Please note that all values here are machine-learned estimates of the indicated method's results, not actual calculations or measurements. Some random noise has been added.

For Al at an interstitial site located at the Ge(110)/La2Ni3 boundary (remark: an idealized interface), we find the ML-r2SCAN bulk-to-interface segregation energy to be about -3.21 eV.
This section concerns Zn on the Si sublattice located at the SiGe(001)/amorphous SiO1.22N0.52 boundary (remark: an idealized interface; a learned potential made the glass), whose interfacial segregation energy in ML-r2SCAN is about 0.0 eV.
ML-r2SCAN segregation energy (best interface site versus semiconductor bulk, negative values favour pile-up) for the Be-on-Si substitution at the interface of Si(110) with an overlayer of Sc2Pt (remark: an idealized interface): -2.2 eV.
For the Sn-on-Si substitution at the SiGe(001) face beneath a layer of amorphous Y2O3 (remark: an idealized interface; a learned potential made the glass), ML-r2SCAN gives the interface segregation energy as -0.25 eV.
The ML-r2SCAN functional places the energy of segregation (dopant at the optimal interface site minus dopant in the semiconductor) for Te occupying one Si site at an interface site in the ErSi (CrB type)/Si(110) stack (remark: an idealized interface) at -2.02 eV.
ML-r2SCAN | the C-on-Si substitution where GdSi2 meets Si(001) (remark: an idealized interface) | segregation energy per atom (most stable interface position minus a position inside the semiconductor) | about -1.09 eV
Estimated segregation energy (energy change on moving the dopant from inside the semiconductor to its most stable interface site) for the Tm/SiGe(110) interface with an interstitial Mo atom (remark: an idealized interface) (ML-r2SCAN): -2.2 eV.
For the Mn interstitial located at the Si(001)/amorphous HfO2 boundary (remark: an idealized interface; a learned potential made the glass), we find the ML-r2SCAN bulk-to-interface segregation energy to be -0.11 eV.
The table lists the ML-r2SCAN bulk-to-interface transfer energy (dopant energy at the best interface site minus that in the semiconductor) for substitutional Mg at the plane of contact between PdSn3 and Si(110) (remark: an idealized interface) as -3.1 eV.
Evaluating the segregation energy (dopant energy at the best interface site minus that inside the semiconductor) for an extra Ru atom between lattice sites at the junction of Ti2In5 and Si(111) (remark: an idealized interface) with ML-r2SCAN gives about -2.0 eV.
In the case of a single N atom replacing Si at the PdSn4 (relaxed from COD 1536196)/Si(110) interface (remark: an idealized interface), the segregation energy per atom (most stable interface position minus a position inside the semiconductor) from ML-r2SCAN is -2.4 eV.
If ML-r2SCAN is used for Te on the Si sublattice in the interfacial region of ScPd3/Si(001) (remark: an idealized interface), the resulting minimum segregation energy (interface minus semiconductor interior, at the most favourable site) is -1.7 eV.
This section concerns one P atom in place of a host Si atom at the interface of amorphous Sn0.6Zn0.4O1.6 on Si(001) (remark: an idealized interface; a learned potential made the glass), whose dopant segregation energy (best interface site relative to the semiconductor interior, negative if the interface is preferred) in ML-r2SCAN is -1.1 eV.
Within the ML-r2SCAN approximation, the segregation energy (energy change on moving the dopant from inside the semiconductor to its most stable interface site) for Sb on a host lattice site at the interface of ScSi on SiGe(110) (remark: an idealized interface) takes the value -1.8 eV.
As for an extra Nb atom between lattice sites at the interface between RhGa and Si(111) (remark: an idealized interface), the segregation energy (best interface site versus semiconductor bulk, negative values favour pile-up) with ML-r2SCAN comes out at -2.5 eV.
The value we adopt for the ML-r2SCAN dopant segregation energy (positive if the dopant prefers the semiconductor interior to every interface site) of B occupying one Si site at the boundary between SiGe(001) and a film of V3Si (A15) (remark: an idealized interface) is -1.6 eV.
